Estimates, from a fitted model

# ML-estimated thermal conductivity κ [W/(cm K)]; ML-estimated Young's modulus E [gigapascals]; ML-estimated θ_D [K]; ML-estimated formation energy [eV/at.]
Cd₀.₁Hg₀.₉Te, 0.0093 37.5 140 -0.20
PRhS, 0.213 271 500 -0.85
La₂HoV₂BO₁₁, 0.0224 120 400 -3.23
SiPH₁₈S₂O₁₄F₃, 0.0105 27.5 360 -1.41
TiGe, 0.078 196 470 -0.68
Rb₃AlP₂, 0.0106 23.1 180 -0.64
trigonal CaCd₅Sb₄ [P3̄m1], 0.0116 42.0 180 -0.31
Cd₁₀As₂SiP₆, 0.0178 71 230 -0.23
Ag₀.₉₂In₀.₀₈, 1.69 78 210 -0.01
Sb₂Zn₂V, 0.0294 90 250 -0.20
Y₂Zr₂O₇, 0.0221 233 580 -3.84
Ag2SiS3, 0.00274 43.1 220 -0.49
FeBi₂Se₄, 0.0115 38.5 160 -0.35
Ho6Hf3PtO17, 0.0194 214 410 -3.54